| formula | symmetry | system | method | remark | result |
|---|---|---|---|---|---|
| RhTi5 | F-43m | Rh_Ti + Ti_Rh antisite pair, charge: 0 | ML-r2SCAN | - | formation energy of a close antisite pair 0.61 eV |
| Zn2VO3(PO4) | Cm | - | ML-r2SCAN | - | total (electronic + ionic) dielectric constant 15.4 |
| VCoSi/diamond(111) metal-semiconductor junction | - | - | ML-r2SCAN with HSE06 band edges | this method failed a lab check | n-SBH 4.05 eV |
| a-Ta0.7Ti0.16Hf0.14Ox | - | - | ML-r2SCAN with HSE06's shift | a learned potential made the glass; this method failed a lab check | predicted Tauc band gap 4.47 eV |
| Al2Fe2HfO8 | P-1 | - | ML-r2SCAN | - | elastic shear modulus 78 GPa |
| B9CaCrMn2Na2P15 | Cm | temperature: 300 | ML-r2SCAN | - | average LTC at room temperature excluding isotope scattering, from r2SCAN Boltzmann transport calculations 14.0 W/(m K) |
| Ca2PdSn2 | C2/m | - | ML-r2SCAN | - | unscreened plasma frequency 3.38 eV |
| In3Ti(112) surface | I4/mmm | - | ML-r2SCAN | - | WF 4.14 eV |
| GdMn2Ge2 | I4/mmm | (001) surface | ML-r2SCAN | - | E_surf 1.40 J/m² |
| BiVSe(PSe4) | P31m | - | ML-r2SCAN+U | - | formation energy -0.44 eV per atom |
| Nb2SiV3 | P63/mmc | - | ML-r2SCAN | - | ρ(300 K) 64 μΩ cm |
| Sm2Y2SiGe2O12 | P-1 | temperature: 300 | ML-r2SCAN | - | average LTC at room temperature excluding isotope scattering, from r2SCAN Boltzmann transport calculations 2.21 W/(m K) |